Estimates, from a fitted model

For each compound: ML-estimated band gap [eV]; ML-estimated thermal conductivity [W m⁻¹ K⁻¹]
ErNi0.96Sb0.9Si0.1: 0.20, 3.02
Tl0.295Cu2.655SbSe4: 0.58, 1.37
Zr1.674Hf0.186CuS4 (zirconium hafnium copper sulfide): 1.17, 1.62
K0.3Rb0.7TaGeS5 (P-1): 1.92, 0.93
Ca0.95Rb0.05Se (calcium rubidium selenide) (Fm-3m, No. 225): 4.11, 6.7
Ca4 P2 S1: 1.92, 2.23
Mo2O5Y (Pbam): 0.62, 5.1
Ag1 Cd1 Cu1 Ge1 S4 (Pmn21, No. 31): 2.01, 1.00
B4C0.95N0.05: 1.75, 90
Ag0.046Cu0.004P1.9Te2.9: 0.97, 1.33
Y3Zr1.2Si4.8N11: 3.81, 5.5
TaIrBi0.02Sn0.98 intermetallic: 1.71, 7.7
Bi1 F1 S1: 1.73, 1.26
Hf0.03Zr0.97O2: 5.32, 6.2
Ge1 Li2 Pt1 Se4: 1.31, 1.66
SrYAgSe3 (strontium yttrium silver selenide): 2.23, 1.14
K3.94Rb0.06Hf3Se14 (potassium rubidium hafnium selenide): 1.96, 1.03
S4 Si1 Sr1 Zn1 (Ama2, No. 40): 4.13, 1.46
Cl1 O2 P1 Pb1: 3.82, 1.02
K4(ZrO5)3: 4.62, 2.41
HgS2Zn: 1.71, 1.43
Ag0.27K2.73ScCl6: 4.23, 0.85
LiIn0.53Ga0.47Te2 (I-42d): 1.85, 2.82
Ag2 Ca1 S1 Si1 Te3: 1.43, 0.416
Rb6In4Se9 (rubidium indium selenide): 2.53, 0.96
Cs2CdSn3S0.4Se7.6: 2.00, 0.473
As3 Cs3 O18 Sc2 Ti3: 3.40, 1.70
Bi1 S3 Tl1: 1.06, 0.68
Ca4TaScO8 (calcium tantalum scandium oxide): 4.88, 2.17
RbSb0.99V0.01Te2: 0.43, 0.56
Na0.92Rb0.08Cl (sodium rubidium chloride): 8.30, 3.53
K2NiC2 (potassium nickel carbide): 1.94, 3.08